Values estimated by a neural network for possibly hypothetical materials (not calculations).

When ScTiRh2SbTe (P-4m2) is calculated with ML-DFT (r2SCAN) (remark: without LO-TO splitting), the top zone-centre optical mode is 262 cm⁻¹.

When SrLaMnRuO6 (Pc) is calculated with ML-r2SCAN+U (remark: without LO-TO splitting), the top zone-centre optical mode is 665 cm⁻¹.

We ran ML-DFT (r2SCAN) on ZrGe2Sb4Te10 (Cc) (remark: without LO-TO splitting) and found that its top zone-centre optical mode is 214 cm⁻¹.

We ran ML-hybrid DFT (HSE06) on KUTaO6 (Imma) (remark: without LO-TO splitting) and found that its top zone-centre optical mode is 930 cm⁻¹.

We ran ML-DFT (r2SCAN) on ScTi2Si4Ni4 (P312) (remark: without LO-TO splitting) and found that its top zone-centre optical mode is 438 cm⁻¹.

We ran ML-DFT (r2SCAN) on Y2BiScS6 (Ibca) (remark: without LO-TO splitting) and found that its top zone-centre optical mode is 332 cm⁻¹.

We ran ML-r2SCAN+U on Li3VSn9S6O14 (P21212) (remark: without LO-TO splitting) and found that its top zone-centre optical mode is 774 cm⁻¹.

When Pb3Cu3(PO4)4 (C2/c) is calculated with ML-DFT (r2SCAN) (remark: without LO-TO splitting), the top zone-centre optical mode is 1137 cm⁻¹.

We ran ML-DFT (r2SCAN) on Na4Hf2Si3O12 (R-3c) (remark: without LO-TO splitting) and found that its top zone-centre optical mode is 1103 cm⁻¹.

We ran ML-hybrid DFT (HSE06) on ZnHf2O5 (Cmcm) (remark: without LO-TO splitting) and found that its top zone-centre optical mode is 773 cm⁻¹.

When Ag3TaTe4 (I-42m) is calculated with ML-r2SCAN+rVV10 (remark: without LO-TO splitting), the top zone-centre optical mode is 193 cm⁻¹.

We ran ML-DFT (r2SCAN) on Ba2Hf3O8 (C2/m) (remark: without LO-TO splitting) and found that its top zone-centre optical mode is 656 cm⁻¹.